Surrogate-model predictions for possibly hypothetical materials:

Q: What does ML-r2SCAN with HSE06 band edges give for H_i in N3VZn2 in Cmc2_1, orthorhombic (under the most favorable growth conditions for the defect) (remark: further charges may be stable)?
A: The formation energy with Fermi level in mid gap is 0.6 eV.